ML-r²SCAN gives amorphous Si46Al27Y27 oxide (remark: a learned potential made the glass) a zero-frequency dielectric constant of 8.5.
ML-r²SCAN predicts that amorphous tellurium titanium oxide (Ti/(Te+Ti) = 0.2) (remark: a learned potential made the glass) has a zero-frequency dielectric constant of 24.2.
ML-r²SCAN predicts that amorphous H$_{0.42}$Ni$_{0.39}$Si$_{0.19}$ (2.062 g/cm3) (remark: a learned potential made the glass) has a zero-frequency dielectric constant of 13.5.
ML-r²SCAN predicts that amorphous Zr$_{0.62}$P$_{0.38}$O$_{x}$ (remark: a learned potential made the glass) has a zero-frequency dielectric constant of 13.3.
ML-r²SCAN predicts that amorphous In$_{0.83}$Ge$_{0.11}$Hf$_{0.06}$O$_{x}$ (remark: a learned potential made the glass) has a zero-frequency dielectric constant of 15.8.
ML-r²SCAN gives amorphous Sc$_{0.49}$Ge$_{0.32}$Si$_{0.17}$Sr$_{0.02}$O$_{x}$ (remark: a learned potential made the glass) a zero-frequency dielectric constant of 11.7.
ML-r²SCAN gives amorphous Ge41In17Se42 (remark: a learned potential made the glass) a zero-frequency dielectric constant of 25.5.
ML-r²SCAN predicts that amorphous Hf$_{0.68}$Ti$_{0.2}$Ta$_{0.12}$O$_{x}$ (remark: a learned potential made the glass) has a zero-frequency dielectric constant of 20.7.